Approximate values from a learned model for known or invented materials (not calculations).

[ML-r²SCAN+rVV10 with HSE06 band edges] I4/mmm Sr4As2O(001) on Pm-3m Ca3SnO(110): band offset VBM(film) − VBM(substrate) = -2.10 eV
[ML-r²SCAN+rVV10] Ca2SbAs2I (C2/c), (110) surface: ionization energy = 4.40 eV
[ML-HSE06 on a learned potential's paths] BaTa2O6 (C2221), barium diffusion via vacancies, ion charge: 2, path: the easiest: barrier height for migration = 2.10 eV
[ML-r²SCANh] post-titanite CaGe2O5: static relative permittivity = 10.2
[ML-r2SCAN] titanium digermanide/Ga2AsP (110) stack: γ_int = 0.95 J/m2
[ML-HSE06 + spin-orbit coupling] junction between HgCdTe (Hg fraction 0.25) and Zn0.125Cd0.25Mg0.625Te grown on CdTe(001) (remark: this method failed a lab check): band offset CBM(second layer) − CBM(first layer) = 0.96 eV
[ML-r2SCAN] Sr7CaTi8O24 (Pm-3m): modulus of rigidity = 119 GPa
[an ML model of a dielectric-dependent hybrid + spin-orbit coupling] junction between Sr0.5Ca0.5Hf0.25Sn0.75O3 and SrHf0.25Sn0.75O3 grown on SrZr0.75Sn0.25O3(001) (remark: this method failed a lab check): band offset VBM(first layer) − VBM(second layer) = -0.02 eV
[ML-r2SCAN] amorphous SiO2/HfO2 gate stack with 75% Ce–25% Bi oxide dipole layer (remark: a learned potential made the glass; this method failed a lab check; the HfO2 is largely crystalline): Vt shift = -0.555 V
[ML-r2SCAN] Mg(BH4)2 (P42nm): hole effective mass = 1.97 m₀
[ML-r²SCAN+U] V2O5 (C2/c): modulus of rigidity = 70 GPa
[an ML model of a learned potential] amorphous Ga–Ge–S (15 at.% Ga, 9 at.% Ge and 76 at.% S): ρ = 2.53 g/cm^3
[ML-r²SCAN+rVV10] Ta2PSeO (P3m1): bulk modulus B = 76 GPa
[ML-HSE06] BaAlSnH (P3m1), point defect V(Sn) (remark: further charges may be stable): (0/1+) thermodynamic transition level above the valence band edge = 0.40 eV
[ML-r²SCAN+rVV10] TiSn (C2/c): ΔEf = -0.26 eV/atom
[ML-r²SCAN+U] Ni2Al2O2(AsO3)(AsO4) (P-1): ΔEf = -2.00 eV/atom
[ML-r²SCAN+rVV10 with HSE06 band edges] Ca5GeP2 (C2), point defect P(Ca) (remark: further charges may be stable): (1-/0) thermodynamic transition level above the valence band edge = 0.57 eV
[ML-B3LYP] PbHf2O6 (Fd-3m): electronic part of the relative permittivity (εel) = 4.78
[ML-r²SCAN+rVV10] CaIn2HgPbO7 (C2/m): electron band mass = 0.28 m₀
[ML-r2SCAN] GaAl11O17 (P63/mmc), Ga and Al on each other's sites, charge: 0: energy required to interchange two atoms on nearby lattice sites = -0.12 eV
[ML-r²SCAN+U+rVV10] (10-14) SrTiF6 surface (R-3m): ionization energy = 9.50 eV
[ML-HSE06 + spin-orbit coupling] Si0.8125Ge0.1875/MgS on Si0.78125Ge0.21875(001) (remark: this method failed a lab check): band offset CBM(second layer) − CBM(first layer) = 0.60 eV
[ML-r2SCAN] CuAgAl2S4 (I-42m): hole effective mass = 1.49 m₀
[ML-r2SCAN] Na2RhF6 (P42/mnm): electron band mass = 31 m₀
[ML-r²SCAN+rVV10] (10-10) hexagonal Nd(OH)3 surface (remark: 4f levels left out): ionization energy = 5.90 eV
[ML-r2SCAN] (3-2-12) Fe3Sc4 surface (R-3): work function φ = 3.16 eV
[ML-HSE06] Pb2Ge3O8 (C2/m), point defect H(i) (remark: further charges may be stable): (1-/0) thermodynamic transition level above the valence band edge = 2.96 eV
[ML-r2SCAN] NbCr2/β-Ga2O3 (010) stack: γ_int = 0.47 J/m2
[ML-HSE06] amorphous Ge–Se–S (19 at.% Ge, 10 at.% Se and 71 at.% S) (remark: a learned potential made the glass): estimated bandgap energy with band tails omitted = 3.04 eV
[ML-r2SCAN] KPd2Te2 (I4/mmm): ωp = 3.89 eV
[ML-r2SCAN] La5MoSe2SN5 (P222): static relative permittivity = 23.3
[ML-r2SCAN] amorphous GaGeOx (Ga:Ge = 74:26) (remark: a learned potential made the glass): zero-frequency dielectric constant = 10.4